Q: What does ML-r²SCAN with HSE06 band edges give for nitrogen on the oxygen site (N_O) in rhombohedral Al2B2BaO7 (R32) (remark: further charges may be stable)?
A: The (0/-) CTL above the VBM is 3.19 eV.

Q: What does ML-hybrid DFT (HSE06) give for potassium on the barium site (K_Ba) in tetragonal BaLa2O7Sc2 (P42/mnm) (remark: further charges may be stable)?
A: The (0/-) CTL above the VBM is 0.45 eV.

Q: What does ML-r²SCAN with HSE06 band edges give for europium on the lanthanum site (Eu_La) in rhombohedral Ca2LaNbO6 (R3) (remark: further charges may be stable)?
A: The (0/-) CTL above the VBM is 3.86 eV.

Task: estimate the ML-r²SCAN+rVV10 with HSE06 band edges result for lithium on the cadmium site (Li_Cd) in orthorhombic rubidium cadmium chloride (RbCdCl3) (Pnma) (remark: further charges may be stable).
Answer: (0/-) CTL above the VBM 1.33 eV

Q: What does ML-DD-RSH-CAM give for nitrogen on the oxygen site (N_O) in rhombohedral AuFO (R-3) (remark: further charges may be stable)?
A: The (0/-) CTL above the VBM is 3.91 eV.

Task: estimate the ML-r²SCAN+rVV10 with HSE06 band edges result for interstitial hydrogen (H_i) in triclinic barium hexafluoroantimonate (BaSb2F12) (P-1) (remark: further charges may be stable).
Answer: (0/-) CTL above the VBM 5.72 eV

Task: estimate the ML-hybrid DFT (HSE06) result for zinc on the tin site (Zn_Sn) in tetragonal As4HgMgSn2 (I-4) (remark: further charges may be stable).
Answer: (0/-) CTL above the VBM 0.06 eV

Task: estimate the ML-r²SCAN with HSE06 band edges result for a missing silver atom (v_Ag) in orthorhombic Ag2HgS4Si (Pmn21) (remark: further charges may be stable).
Answer: (0/-) CTL above the VBM 0.08 eV

Task: estimate the ML-r²SCAN+rVV10 with HSE06 band edges result for O on Te's site in Li2Ga2TeSe3 (C2) (remark: further charges may be stable).
Answer: (0/-) CTL above the VBM 2.46 eV

Q: What does ML-hybrid DFT (HSE06) give for a missing carbon atom (v_C) in rhombohedral tin(IV) carbonate (Sn(CO3)2) (R-3) (remark: further charges may be stable)?
A: The (0/-) CTL above the VBM is 3.35 eV.

Q: What does ML-DD-RSH-CAM give for interstitial copper (Cu_i) in monoclinic GeO6Te2 (P21/c) (remark: further charges may be stable)?
A: The (0/-) CTL above the VBM is 5.47 eV.

Task: estimate the ML-hybrid DFT (HSE06) result for Al on N's site in C4H6AgN3 (I-42d) (remark: further charges may be stable).
Answer: (0/-) CTL above the VBM 2.27 eV